CsSb3O8 (space group P-3), (11-21) face by ML-r²SCAN => specific surface energy 0.9 J m⁻²